Machine-learning estimates, not calculations

With ML-r2SCAN, we obtain for mobile interstitial Br in the +3 charge state in hafnon, HfSiO4 a migration barrier of 1.04 eV.